Approximate values from a learned model for materials that may not exist (not first-principles results):

Calculations on Ga on Sn's site in TiSn7O16 in Immm with ML-r2SCAN with HSE06 band edges (remark: further charges may be stable) yield a transition level above valence band (0/-1) of 0.75 eV.
Calculations on Nb_{Hf} in magnesium hafnate (MgHfO3) in R-3, no. 148 with ML-DD-RSH-CAM (remark: further charges may be stable) yield a transition level above valence band (0/-1) of 6.10 eV.
With ML-DD-RSH-CAM, we obtain for H_{i} in lithium ditungstate (Li2W2O7) in P-1, no. 2 (remark: further charges may be stable) a transition level above valence band (0/-1) of 6.10 eV.
Calculations on Sb_{F} in SrCaSbF in P4/nmm, no. 129 with ML-r2SCAN with HSE06 band edges (remark: further charges may be stable) yield a transition level above valence band (0/-1) of 1.34 eV.
Calculations on Ac_{Nb} in actinium niobium oxide AcNbO4 in I4_1/a, no. 88 with ML-r2SCAN with HSE06 band edges (remark: further charges may be stable) yield a transition level above valence band (0/-1) of 1.47 eV.
With ML-r2SCAN with HSE06 band edges, we obtain for P_{S} in silicon disulfide (SiS2) in I-42d, no. 122 (remark: further charges may be stable) a transition level above valence band (0/-1) of 2.22 eV.
With ML-HSE06, we obtain for Ca_{Mg} in Sr-Mg-Bi compound SrMg2Bi2 in P-3m1, no. 164 (remark: further charges may be stable) a transition level above valence band (0/-1) of 1.46 eV.
Calculations on Co_{Ge} in Ca2Ge7O16 in P-4b2, no. 117 with ML-r2SCAN with HSE06 band edges (remark: further charges may be stable) yield a transition level above valence band (0/-1) of 2.45 eV.
Calculations on N_{O} in scheelite neodymium niobate with ML-r2SCAN with HSE06 band edges (remark: further charges may be stable; 4f levels left out) yield a transition level above valence band (0/-1) of 1.99 eV.
With ML-DD-RSH-CAM, we obtain for Zn on Ra's site in CdRaSi2P4 in I-4 (remark: further charges may be stable) a transition level above valence band (0/-1) of 1.52 eV.
With ML-HSE06, we obtain for V_{P} in strontium scandium phosphide Sr3Sc2P4 in C2/c, no. 15 (remark: further charges may be stable) a transition level above valence band (0/-1) of 1.99 eV.
Calculations on N on O's site in BaCoO2 in C2 with ML-DD-RSH-CAM (remark: further charges may be stable) yield a transition level above valence band (0/-1) of 2.45 eV.